The numbers that follow are not calculations or measurements: all are machine-learned estimates of what the specified method would give. Some random noise has been added.

Going by estimated HSE06, the neutral-pair binding energy (positive when the pair is more stable than its separate neutral parts) for a single Br atom replacing Se and the C_Mo substitutional defect on neighbouring sites in monolayer MoSe2 should be about 2.0 eV.
If you need the neutral-pair binding energy for the nearest-neighbour pair of a single S atom replacing O and the Bi_Sc substitutional defect in bixbyite Sc2O3, estimated HSE06 gives -0.06 eV.
Estimated HSE06 puts the neutral-state binding energy for the H_i defect with N at an interstitial site as its nearest neighbour in wurtzite BeO at 5.8 eV.
The estimated HSE06 prediction for the binding energy (drop in energy from two distant neutral defects to one neutral pair) of the first-neighbour pair formed by interstitial Nb and Zn substituting for W in WSe2 (P63/mmc) is about 5.07 eV.
In the estimated HSE06 description of the 1NN complex of O substituting for Se with O on the Se sublattice in bulk 2H-WSe2, the pair dissociation energy (energy needed to split the neutral pair into isolated neutral defects) is 0.1 eV.
Note on an interstitial Hf atom adjacent to an extra Ti atom between lattice sites in zinc-blende AlAs (remark: all defects neutral): binding energy with estimated HSE06 is 0.9 eV.
Within the estimated HSE06 approximation, the association energy (energy released on pairing, with all species neutral) for Ru on the Ti sublattice directly beside Al substituting for Ti in rutile TiO2 takes the value about 0.84 eV.
For a single Fe interstitial as a nearest neighbour of a single Nb interstitial in wurtzite AlN, estimated HSE06 gives the binding energy (energy released when two neutral defects form a neutral pair) as 1.3 eV.
The entry for substitutional Si on the Y site directly beside substitutional P on the O site in Y2O3 (Ia-3) records the estimated HSE06 complex binding energy (sum of the two neutral formation energies minus that of the neutral pair) as about 5.3 eV.
For Pd on the N sublattice with the Mo interstitial as its nearest neighbour in Si2N2O (remark: all defects neutral), the pairwise binding energy at the estimated HSE06 level of theory is 4.45 eV.
With the estimated HSE06 functional, the neutral-pair binding energy (positive when the pair is more stable than its separate neutral parts) for Zr substituting for Al as a nearest neighbour of a single Cl atom replacing O in α-Al2O3 works out to 0.8 eV.
Going by estimated HSE06, the binding energy (energy released when two neutral defects form a neutral pair) for a defect pair in AlN (P63mc) with the Bi_Al substitutional defect next to Bi occupying one N site should be 0.9 eV.
Next is the first-neighbour pair formed by a single Cl atom replacing S and As occupying one W site in bulk 2H-WS2, where estimated HSE06 puts the defect binding energy (pair and separate parts all uncharged, positive means bound) at about 1.75 eV.
With estimated HSE06, the pairing energy (isolated neutral defects minus neutral pair, positive if bound) for Hf at a site normally held by Ti and the O monovacancy side by side in rutile TiO2 is -0.3 eV.
When Ru occupying one Ti site with a single Sb atom replacing O as its nearest neighbour in anatase TiO2 is treated with estimated HSE06, the binding energy (neutral pair relative to its separate neutral parts, positive if bound) is about 2.6 eV.
Our estimated HSE06 estimate of the binding energy (energy released when two neutral defects form a neutral pair) for Cu2O (Pn-3m) containing the Cl_O substitutional defect and one Ga atom in place of a host Cu atom as nearest neighbours is about 0.90 eV.
Method: estimated HSE06; property: defect-pair binding energy (all species neutral, positive for attraction); structure: the first-neighbour pair formed by a single Nb atom replacing In and an extra Pt atom between lattice sites in bixbyite In2O3; value: 1.21 eV.
